Machine-learning estimates, not calculations

compound  theory  remark  work of separation [J m-2]
NbSi2(0001) covered by TiN(001)  ML-estimated r2SCAN+rVV10  this method has passed no lab check, and failed one on pairs that react  2.25
Im-3m Cs(110) on I41md TaAs(101)  ML-estimated r2SCAN+rVV10  -  1.28